# A fitted model's guesses for materials that may not exist (not simulated directly)

With ML-r²SCAN+rVV10, we obtain for Fd-3m ZrMo2(111) on Pnma Sn2S3(001) (remark: this method failed a lab check) a work of separation of 3.42 J/m².

Calculations on the magnesium oxide (100)/copper gallium diselenide (110) interface with ML-r²SCAN+rVV10 (remark: this method failed a lab check) yield a work of separation of 0.34 J/m².

Calculations on a (20-3)-oriented Y2Nb3V3O18 surface (P21/m) with ML-r2SCAN yield a surface energy of 0.69 J/m².

Calculations on a V_O center in Pd3Os7O19 (P63/m) with ML-DD-RSH-CAM (remark: further charges may be stable) yield a (0/+) defect level above the top of the valence band of 0.62 eV.